HgO(10-10) [P63mc] on TbN(100) by ML-r²SCAN+rVV10 (remark: this method failed a lab check) => work of separation W_sep 1.48 J/m2
CaS(100) on LaS(100) by ML-r²SCAN+rVV10 (remark: this method failed a lab check) => work of separation W_sep 0.83 J/m2